Machine-learning estimates, not calculations

Formula & Symmetry & System & Functional & Remark & Result \\
\hline
zinc-blende GaAs & F-43m & As on Ga's site next to F on As's site & estimated HSE06 & - & pair binding energy for E_F = E_v + E_g/2 (positive = bound) 1.72 eV \\
α-Al2O3 & - & complex formed by La replacing Al and Li replacing Al & surrogate HSE06 & - & pair binding energy for (La_Al-Li_Al) (q = 0) from La_Al (q = 0) + Li_Al (q = 0) (positive = bound) 1.46 eV \\
monoclinic HfO2 & P21/c & complex formed by I replacing O and Sn replacing Hf & estimated HSE06 & shallow levels aren't counted & (3+/+) level relative to the valence band maximum 1.01 eV \\
zinc-blende SiGe & F-43m & Mn on Si's site next to O on Si's site, an ordered alloy & surrogate HSE06 & shallow levels aren't counted & donor ionization energy (+/0) 0.64 eV \\
SiC & P63mc & Mo migration by the interstitial mechanism, 4H, charge +4 & ML-estimated r2SCAN & - & migration barrier 2.63 eV \\
Ge & Fd-3m & Mn migration by the interstitial mechanism, diamond-cubic, charge +2 & estimated r2SCAN & - & migration barrier 0.58 eV \\
zircon-type HfSiO4 & - & complex formed by Ti replacing Si and Zr replacing Hf & ML-estimated HSE06 & - & pair binding energy for neutral defects (positive = bound) 0.08 eV \\
zincblende InP & - & complex formed by Na replacing In and Si replacing P & estimated HSE06 & - & pair binding energy for (Na_In-Si_P) (q = -3) from Na_In (q = -2) + Si_P (q = -1) (positive = bound) -0.88 eV \\